# Learned estimates of DFT results for possibly hypothetical materials (not simulated directly)

[ML-hybrid DFT (HSE06)] tetragonal thulium(II) telluride (I4_1md) (remark: 4f levels left out): estimated bandgap = 0.00 eV
[ML-hybrid DFT (HSE06)] monoclinic vanadium(V) fluoride (C2/c): estimated bandgap = 4.73 eV